Estimated by a model fitted to DFT

| Formula | Theory | Remark | Work of separation W<sub>sep</sub> [J/m²] |
|---|---|---|---|
| Fm-3m CaO(100) on Fm-3m Rb2O(100) | estimated r2SCAN+rVV10 | - | 0.3 |
| film of orthorhombic ScGe(111) on TiO<sub>2</sub>(110) (P4<sub>2</sub>/mnm) | estimated r2SCAN+rVV10 | this method failed a lab check: work of separation | 1.4 |
| Tl(0001) bonded to HfO<sub>2</sub>(111) (baddeleyite type) | estimated r2SCAN+rVV10 | this method failed a lab check: a work of adhesion's change between two substrates | 0.5 |
| W(110) bonded to Co2Si-type Ni<sub>2</sub>Si(100) | estimated r2SCAN+rVV10 | this method has passed no lab check, and failed one on pairs that react | 4.4 |
| Be(0001) on LiTaO3(11−20) (lithium niobate structure) | estimated r2SCAN+rVV10 | this method failed a lab check: a work of adhesion's change between two substrates | 1.3 |
| Cmmm Ta5B6(010) on P6/mmm ZrB2(10-11) | estimated r2SCAN+rVV10 | - | 5 |
| film of cubic LiI(110) on hexagonal LaSeF(0001) | estimated r2SCAN+rVV10 | - | 0.6 |
| film of orthorhombic AuSn<sub>4</sub>(010) on tetragonal Ca<sub>4</sub>Bi<sub>2</sub>O(001) | estimated r2SCAN+rVV10 | this method failed a lab check: work of separation | 0.8 |
| film of orthorhombic CrB(021) on monoclinic MgWO<sub>4</sub>(010) | estimated r2SCAN+rVV10 | this method failed a lab check: work of separation | 1.8 |
| film of cubic LuPd(110) on hexagonal Pd<sub>2</sub>Si(10-10) | estimated r2SCAN+rVV10 | - | 3.3 |
| Ti(0001) bonded to rock salt-type ZrC(001) | estimated r2SCAN+rVV10 | this method has passed no lab check, and failed one on pairs that react | 3.5 |
| film of orthorhombic WP<sub>2</sub>(111) on cubic BaNbO<sub>3</sub>(110) | estimated r2SCAN+rVV10 | - | 1.4 |